Output of a DFT surrogate for known or invented materials (not calculations).

- Ge3Sb4 in I-42m: ML-hybrid DFT (HSE06) predicted energy gap 0.06 eV
- Ni(IO3)(OH) in Cc: ML-hybrid DFT (HSE06) predicted energy gap 4.48 eV
- HgIn2Te3Se in P3m1: ML-hybrid DFT (HSE06) predicted energy gap 0.48 eV
- Li2PuI6 in P-31m: ML-hybrid DFT (HSE06) predicted energy gap 1.29 eV
- GeOF2 in Pnna: ML-hybrid DFT (HSE06) predicted energy gap 6.26 eV
- SrLaAlTcO6 in P2/m: ML-hybrid DFT (HSE06) predicted energy gap 2.95 eV
- YNiO3 (yttrium nickelate) in P1: ML-DD-r²SCANH with spin-orbit coupling predicted energy gap 1.21 eV
- TlClBr in Pnna: ML-hybrid DFT (HSE06) predicted energy gap 2.87 eV
- Li2ZnSnS4 in Pc: ML-DD-r²SCANH with spin-orbit coupling predicted energy gap 4.14 eV
- K2Zn2Mo3O12 in P21/c: ML-hybrid DFT (HSE06) predicted energy gap 5.25 eV
- C12H12BF2N3O in P-1: ML-hybrid DFT (HSE06) predicted energy gap 3.25 eV
- Mn5SnBr12 in C2/m: ML-hybrid DFT (HSE06) predicted energy gap 3.47 eV
- Cs3SbSe4 in P63: ML-hybrid DFT (HSE06) predicted energy gap 2.56 eV
- La6Si6Ni3Sb5 in P4/nmm: ML-hybrid DFT (HSE06) predicted energy gap 0.00 eV
- Ba2CdCoO6 in R3m: ML-hybrid DFT (HSE06) predicted energy gap 1.21 eV
- verneite (Na2Ca3Al2F14): ML-hybrid DFT (HSE06) predicted energy gap 9.51 eV